Surrogate-model predictions

When a W(110) [Im-3m]/orthorhombic HfSi(001) junction is calculated with ML-predicted r2SCAN+rVV10, the ideal work of separation (W_sep) is 4 J m⁻².

We ran ML-predicted r2SCAN+rVV10 on Os(0001) on an YAlO3(001) (orthorhombic perovskite type) substrate (remark: this method failed a lab check: a work of adhesion's change between two substrates) and found that its separation work is 1.7 J m⁻².

When a cubic SrHg(111)/tetragonal In(001) junction is calculated with ML-predicted r2SCAN+rVV10, the ideal work of separation (W_sep) is 1.5 J m⁻².

When a cubic ZnSe(110)/cubic KI(110) junction is calculated with ML-predicted r2SCAN+rVV10, the ideal work of separation (W_sep) is 0.3 J m⁻².

We ran ML-predicted r2SCAN+rVV10 on a tetragonal Nb5Se4(110)/orthorhombic ZrSi(001) junction and found that its ideal work of separation (W_sep) is 1.6 J m⁻².

We ran ML-predicted r2SCAN+rVV10 on an orthorhombic BiTi8O7(010)/hexagonal Ta2AlC(0001) junction and found that its ideal work of separation (W_sep) is 3.6 J m⁻².

We ran ML-predicted r2SCAN+rVV10 on Ia-3 Tm2O3(110) on F-43m BN(110) and found that its ideal work of separation (W_sep) is 1.9 J m⁻².

When a cubic Ti3AlN(110)/cubic ThGe(100) junction is calculated with ML-predicted r2SCAN+rVV10, the ideal work of separation (W_sep) is 3 J m⁻².

We ran ML-predicted r2SCAN+rVV10 on I4/mcm Mo2B(001) on Fm-3m ScS(100) and found that its ideal work of separation (W_sep) is 2.3 J m⁻².

We ran ML-predicted r2SCAN+rVV10 on Fddd TiSi2(010) on P6/mmm YbSi2(11-20) and found that its ideal work of separation (W_sep) is 1.8 J m⁻².

We ran ML-predicted r2SCAN+rVV10 on Fm-3m VN(100) on Pnma Co2Si(001) and found that its ideal work of separation (W_sep) is 2.5 J m⁻².

When Pm-3m NdCd(110) on Fm-3m Co2MnGe(110) is calculated with ML-predicted r2SCAN+rVV10, the ideal work of separation (W_sep) is 3.1 J m⁻².

When a trigonal TiS2(0001)/tetragonal ZrSiO4(110) junction is calculated with ML-predicted r2SCAN+rVV10, the ideal work of separation (W_sep) is 0.2 J m⁻².

We ran ML-predicted r2SCAN+rVV10 on a hexagonal Ho(10-10)/orthorhombic Na3AgO2(001) junction (remark: this method failed a lab check: work of separation) and found that its ideal work of separation (W_sep) is 2.3 J m⁻².

We ran ML-predicted r2SCAN+rVV10 on a tetragonal Nb5Si3(101)/orthorhombic Ta3N5(001) junction (remark: this method failed a lab check: work of separation) and found that its ideal work of separation (W_sep) is 3.4 J m⁻².

We ran ML-predicted r2SCAN+rVV10 on a cubic ZnSe(110)/cubic LuN(100) junction and found that its ideal work of separation (W_sep) is 0.5 J m⁻².

When a monoclinic MoTe2(001)/tetragonal Sn(100) junction is calculated with ML-predicted r2SCAN+rVV10, the ideal work of separation (W_sep) is 0.5 J m⁻².

We ran ML-predicted r2SCAN+rVV10 on a hexagonal NbN(10-10)/monoclinic CoGe(001) junction and found that its ideal work of separation (W_sep) is 2.2 J m⁻².

When a cubic TiIr3(100)/trigonal PbSb2O6(10-12) junction is calculated with ML-predicted r2SCAN+rVV10 (remark: this method failed a lab check: work of separation), the ideal work of separation (W_sep) is 3 J m⁻².

We ran ML-predicted r2SCAN+rVV10 on a tetragonal PrOI(001)/orthorhombic BiInO3(110) junction and found that its ideal work of separation (W_sep) is 0.2 J m⁻².

We ran ML-predicted r2SCAN+rVV10 on Pm-3m BaZrO3(110) on Pnma GdAlO3(100) and found that its ideal work of separation (W_sep) is 1.8 J m⁻².

We ran ML-predicted r2SCAN+rVV10 on P6/mmm LaZn5(0001) on Fddd RuGa2(001) (remark: this method failed a lab check: work of separation) and found that its ideal work of separation (W_sep) is 3.1 J m⁻².

When a tetragonal WSi2(001)/hexagonal BaAgP(10-10) junction is calculated with ML-predicted r2SCAN+rVV10 (remark: this method failed a lab check: work of separation), the ideal work of separation (W_sep) is 1.3 J m⁻².

We ran ML-predicted r2SCAN+rVV10 on a cubic ZrC(100)/orthorhombic Ba2ZnAs2(010) junction (remark: this method failed a lab check: work of separation) and found that its ideal work of separation (W_sep) is 0.7 J m⁻².